Estimates for ideal, clean interfaces

cubic Pd3Sn(100)/bcc Mo(100) by ML-r²SCAN+rVV10 => work of interfacial separation 4.36 J/m2